{"compound": "Cmcm TiSi2(010) on P-3m1 CaMg2Bi2(10-11)", "method": "ML-r²SCAN+rVV10 with HSE06 band edges", "remark": "this method failed a lab check", "electron barrier height [eV]": 0.54}
{"compound": "I4/mmm MoSi2(001) on Fm-3m Cs2PtCl6(100)", "method": "ML-r²SCAN+rVV10 with HSE06 band edges", "remark": "this method failed a lab check", "electron barrier height [eV]": 1.20}
{"compound": "tetragonal Ti5Si4(001)/tetragonal AgGaS2(101) interface", "method": "ML-r²SCAN+rVV10 with HSE06 band edges", "remark": "this method failed a lab check", "electron barrier height [eV]": 0.77}
{"compound": "hexagonal Zr(10-11)/4H SiC(11-20) interface", "method": "ML-r²SCAN+rVV10 with HSE06 band edges", "remark": "this method failed a lab check", "electron barrier height [eV]": 1.53}
{"compound": "monoclinic Pt3Si(10-1)/hexagonal YCuO2(10-10) interface", "method": "ML-r²SCAN+rVV10 with HSE06 band edges", "remark": "this method failed a lab check", "electron barrier height [eV]": 2.26}
{"compound": "orthorhombic PtSi(011)/cubic BaO(100) interface", "method": "ML-r²SCAN+rVV10 with HSE06 band edges", "remark": "this method failed a lab check", "electron barrier height [eV]": 0.48}
{"compound": "cubic YPd3(100)/hexagonal AlN(0001)A interface", "method": "ML-r²SCAN+rVV10 with HSE06 band edges", "remark": "this method failed a lab check", "electron barrier height [eV]": 3.21}
{"compound": "fcc Au(110)/rock-salt KF(100) interface, fit 2", "method": "ML-r²SCAN+rVV10 with HSE06 band edges", "remark": "this method failed a lab check", "electron barrier height [eV]": 4.16}
{"compound": "D0a TaNi3(010)/rhombohedral RbLaO2(10-14) interface", "method": "ML-r²SCAN+rVV10 with HSE06 band edges", "remark": "this method failed a lab check", "electron barrier height [eV]": 1.04}
{"compound": "fcc Au(111)/hexagonal BeO(10-10) interface", "method": "ML-r²SCAN+rVV10 with HSE06 band edges", "remark": "this method failed a lab check", "electron barrier height [eV]": 5.58}
{"compound": "hexagonal VP(10-10)/monoclinic SrAl4O7(001) interface", "method": "ML-r²SCAN+rVV10 with HSE06 band edges", "remark": "this method failed a lab check", "electron barrier height [eV]": 1.91}
{"compound": "cubic SrHg(110)/monoclinic As2Te3(100) interface", "method": "ML-r²SCAN+rVV10 with HSE06 band edges", "remark": "this method failed a lab check", "electron barrier height [eV]": 0.10}
{"compound": "P6/mmm AlB2(10-11) on R-3m Cs2O(0001)", "method": "ML-r²SCAN+rVV10 with HSE06 band edges", "remark": "this method failed a lab check", "electron barrier height [eV]": 1.69}
{"compound": "hexagonal Tm(0001)/rhombohedral Al2O3(0001) interface", "method": "ML-r²SCAN+rVV10 with HSE06 band edges", "remark": "this method failed a lab check; 4f levels left out", "electron barrier height [eV]": 3.07}
{"compound": "orthorhombic YGe3(010)/tetragonal SnO2(100) interface, fit 3", "method": "ML-r²SCAN+rVV10 with HSE06 band edges", "remark": "this method failed a lab check", "electron barrier height [eV]": -0.68}
{"compound": "hexagonal Ti(0001)/trirutile MgSb2O6(001) interface", "method": "ML-r²SCAN+rVV10 with HSE06 band edges", "remark": "this method failed a lab check", "electron barrier height [eV]": 0.09}